Crystal	Symmetry	Theory	Effective mass of holes [m_0]
tetragonal BH4BS3	P-421m	ML-r2SCAN+rVV10	3.3